Output of a DFT surrogate for materials that may not exist (not first-principles results):

## NdYTiCrO8 (space group F222)
ML-r2SCAN+U results
effective mass of a hole (m*_h): 4 m0

## KLaHf2Te2O12 (space group P-1, triclinic)
ML-DFT-r2SCAN results
effective mass of a hole (m*_h): 7 m0

## SrBe(NO4)F (space group P1, triclinic)
ML-DFT-r2SCAN results
effective mass of a hole (m*_h): 9 m0

## LaRhTeO6 (space group P-31c)
ML-DFT-r2SCAN results
effective mass of a hole (m*_h): 6 m0

## AgGaTeS (space group Cc)
ML-r2SCAN+rVV10 results
effective mass of a hole (m*_h): 0.6 m0

## TlPbZrNbO6 (space group R3m, rhombohedral)
ML-DFT-r2SCAN results
effective mass of a hole (m*_h): 0.9 m0

## ordered Cs0.5Rb0.5H2 (space group P1, triclinic)
ML-DFT-r2SCAN results
effective mass of a hole (m*_h): 1.6 m0

## SrCa2BN3 (space group P4/mmm, tetragonal)
ML-DFT-r2SCAN results
effective mass of a hole (m*_h): 0.8 m0

## Fr2PtI6 (space group R3)
ML-r2SCAN+rVV10 results
effective mass of a hole (m*_h): 1.8 m0

## BeSnAsN3 (space group C2/c)
ML-r2SCAN+rVV10 results
effective mass of a hole (m*_h): 0.8 m0

## calcium palladium sulfide (Ca6PdS5) (space group C2/m, monoclinic)
ML-r2SCAN+rVV10 results
effective mass of a hole (m*_h): 1.6 m0

## Ba3AlO3NH2 (space group Cmce, orthorhombic)
ML-r2SCAN+rVV10 results
effective mass of a hole (m*_h): 3.1 m0

## ordered MgSn0.5Si0.5P2 (space group I-4, tetragonal)
ML-DFT-r2SCAN results
effective mass of a hole (m*_h): 0.7 m0

## Na2GeGaF7 (space group R3m, rhombohedral)
ML-DFT-r2SCAN results
effective mass of a hole (m*_h): 4 m0

## Mg9As6Rh2Au2O28 (space group P21/c, monoclinic)
ML-DFT-r2SCAN results
effective mass of a hole (m*_h): 8 m0

## magnesium cobalt chloride (Mg3CoCl8) (space group R-3m, rhombohedral)
ML-r2SCAN+U+rVV10 results
effective mass of a hole (m*_h): 3 m0